Estimated by a model fitted to DFT

Q: What does ML-HSE06 give for zinc incorporated on the carbon sublattice paired with vanadium incorporated on the silicon sublattice in 4H-carborundum?
A: The binding energy (> 0 is attractive) for vanadium_{Si} (q = 0) + Zn_{C} (q = -2) -> (vanadium_{Si}-Zn_{C}) (q = -2) is 0.89 eV.

Task: estimate the estimated HSE06 result for the Ni interstitial adjacent to one Fe atom in an interstitial position in m-HfO2.
Answer: association energy for Fe_i(+2) + Ni_i(+2) → Fe_i–Ni_i(+4) -0.62 eV